Estimates for ideal, clean interfaces

Q: What does ML-r2SCAN+rVV10 give for AlInAs2(100) (P-4m2) [zincblende (110)] with a Fe3Si(100) (Fm-3m) overlayer (remark: this method failed a lab check: work of separation)?
A: The work of separation is 2.4 J/m².

Task: estimate the ML-r2SCAN+rVV10 result for R3m InSe(0001) on I41/a SrMoO4(101).
Answer: work of separation 0.28 J/m²

Task: estimate the ML-r2SCAN+rVV10 result for BaF2(110) (Fm-3m) with a TiSi2(021) (Cmcm) overlayer (remark: this method failed a lab check: work of separation).
Answer: work of separation 0.41 J/m²

Task: estimate the ML-r2SCAN+rVV10 result for Cs2ZrCl6(110) (Fm-3m) with a CuAlTe2(110) (I-42d) overlayer.
Answer: work of separation 0.19 J/m²

Q: What does ML-r2SCAN+rVV10 give for HgCdTe2(112) (P-4m2) [zincblende (110)] with a Rh2P(110) (Fm-3m) overlayer (remark: this method failed a lab check: work of separation)?
A: The work of separation is 1.47 J/m².

Q: What does ML-r2SCAN+rVV10 give for Pm-3m TbMg(100) on Fm-3m ZrC(100)?
A: The work of separation is 2.26 J/m².

Q: What does ML-r2SCAN+rVV10 give for FeP2(010) (Pnnm) with a HfZrO4(001) (P-1) [baddeleyite (001)] overlayer?
A: The work of separation is 1.6 J/m².

Task: estimate the ML-r2SCAN+rVV10 result for Pnma MoGe2(101) on I41md NbP(001).
Answer: work of separation 3.85 J/m²

Task: estimate the ML-r2SCAN+rVV10 result for Cs2PtCl6(111) (Fm-3m) with a Ba4Sb2O(001) (I4/mmm) overlayer.
Answer: work of separation 0.53 J/m²

Q: What does ML-r2SCAN+rVV10 give for InTe(110) (Fm-3m) with a Cu(111) (Fm-3m) overlayer?
A: The work of separation is 1.58 J/m².

Q: What does ML-r2SCAN+rVV10 give for Pm-3n Mo3Si(110) on Pnma Ca3SiO(001) (remark: this method failed a lab check: work of separation)?
A: The work of separation is 2.34 J/m².

Q: What does ML-r2SCAN+rVV10 give for TeO2(101) (P4_12_12) with a NbN(10-10) (P-6m2) overlayer (remark: this method failed a lab check: work of separation)?
A: The work of separation is 0.66 J/m².

Q: What does ML-r2SCAN+rVV10 give for BaPd(010) (Cmcm) with a TiAl(110) (P4/mmm) overlayer?
A: The work of separation is 1.03 J/m².

Q: What does ML-r2SCAN+rVV10 give for Ag2SiO3(001) (P2_12_12_1) with a MgV2O6(001) (C2/m) overlayer?
A: The work of separation is 1.08 J/m².

Task: estimate the ML-r2SCAN+rVV10 result for Fm-3m ScS(100) on P4/nmm SnO(001) (remark: this method failed a lab check: work of separation).
Answer: work of separation 0.93 J/m²

Task: estimate the ML-r2SCAN+rVV10 result for NaErS2(0001) (R-3m) with an YTaO4(010) (P2/c) overlayer.
Answer: work of separation 0.37 J/m²

Q: What does ML-r2SCAN+rVV10 give for SrZn2As2(10-11) (P-3m1) with a CaMoO4(101) (I4_1/a) overlayer?
A: The work of separation is 0.67 J/m².

Q: What does ML-r2SCAN+rVV10 give for Im-3m W(110) on Pm-3n Nb3Au(110)?
A: The work of separation is 5.24 J/m².

Task: estimate the ML-r2SCAN+rVV10 result for ZnTe(110) (F-43m) with a NiAs(10-10) (P6_3/mmc) overlayer (remark: this method failed a lab check: work of separation).
Answer: work of separation 0.52 J/m²

Q: What does ML-r2SCAN+rVV10 give for Nb(110) (Im-3m) with a RuB2(001) (Pmmn) overlayer?
A: The work of separation is 4.4 J/m².

Task: estimate the ML-r2SCAN+rVV10 result for Sr2Ta2O7(010) (Cmcm) with a Ru5Si3(110) (Pbam) overlayer (remark: this method failed a lab check: work of separation).
Answer: work of separation 1.36 J/m²

Task: estimate the ML-r2SCAN+rVV10 result for CrSBr(001) (Pmmn) with a BiInO3(010) (Pna2_1) overlayer.
Answer: work of separation 0.32 J/m²

Q: What does ML-r2SCAN+rVV10 give for CsPbF3(110) (Pm-3m) with a NiAl(110) (Pm-3m) overlayer (remark: this method failed a lab check: work of separation)?
A: The work of separation is 0.83 J/m².

Q: What does ML-r2SCAN+rVV10 give for Pnma LaFeO3(100) on P31c Si3N4(10-10)?
A: The work of separation is 4.07 J/m².

Q: What does ML-r2SCAN+rVV10 give for the Ba(110)/CaF2(111) interface (remark: this method failed a lab check: a work of adhesion's change between two substrates)?
A: The work of separation is 0.41 J/m².

Q: What does ML-r2SCAN+rVV10 give for Ni(111) (Fm-3m) with a ThTe(110) (Pm-3m) overlayer?
A: The work of separation is 3.13 J/m².

Task: estimate the ML-r2SCAN+rVV10 result for the Au(001)/Si2N2O(110) interface (remark: this method failed its lab check).
Answer: work of separation 1.28 J/m²

Q: What does ML-r2SCAN+rVV10 give for P63mc PbI2(0001) on Pnma PrScO3(001)?
A: The work of separation is 0.43 J/m².

Task: estimate the ML-r2SCAN+rVV10 result for GaAs(100) (F-43m) with a CdS(110) (F-43m) overlayer.
Answer: work of separation 0.9 J/m²

Q: What does ML-r2SCAN+rVV10 give for Cu2GeTe3(101) (Imm2) with a RuAl(111) (Pm-3m) overlayer?
A: The work of separation is 3.41 J/m².

Q: What does ML-r2SCAN+rVV10 give for P63/mmc Tm(10-11) on P63/mmc Zr(0001)?
A: The work of separation is 2.76 J/m².

Task: estimate the ML-r2SCAN+rVV10 result for BaMg2Sb2(0001) (P-3m1) with an AuBr(001) (P4_2/ncm) overlayer.
Answer: work of separation 0.34 J/m²